Estimates, from a fitted model

Columns: ML-estimated atomic volume [Å³ per atom]; ML-estimated enthalpy of formation ΔH_f [eV/atom]
Hg3Te2ICl is 32 -0.40
KGaBr4 is 34 -1.43
CrH17I2N4O3 is 11.3 -0.65
Bi2Ni3O2 is 15.6 -0.62
SmCl3O12 is 13.5 -0.66
Ce2(Zn2Pt)3 is 18.3 -0.71
Sr5Cu2N4 is 21 -0.65
AlSb0.87As0.13 is 28 -0.30
VPH6C2SO5 is 9.8 -1.10
Cs2SW3O12 is 16.1 -2.11
GdVS2O8 is 12.6 -2.26
Rb3GeS3 is 31 -1.24
Cs1.84Rb0.16NaErF6 is 18.5 -3.61
SmY2IO4 is 17.9 -3.57
Y2MgPdO6 is 11.4 -2.81
COCsCl is 26 -1.46
La2Mo3H2S2O17 is 13.3 -2.16
V0.87W0.13O2 is 10.6 -2.47
Rb2Zn5Bi2As6 is 25 -0.29
Ag2Mg0.7Zn0.3FeF7 is 13.1 -2.31
tetragonal LaO0.87F0.13FeAs (space group P4/nmm) is 17.8 -2.01
orthorhombic K3Sc2As3O12 (space group Pna21) is 14.8 -2.42
NaTe2P3O12 is 13.5 -1.99
orthorhombic Zn2SiP4 (space group Pnma) is 18.8 -0.37
BaV4P4O19 is 12.2 -2.63
cubic K2FeCuC6Sb6 (space group Fm-3m) is 23 0.31
CuB3H7C4NO4 is 10.6 -0.77
LiNiSeO4F is 11.3 -1.54
ScAlCu2 is 14.8 -0.41
Tm3Sb4Au7 is 22 -0.62
Ba0.08Sr4.92H11O7N13 is 11.1 -0.89
C8H2O8Re3S2 is 16.3 -0.62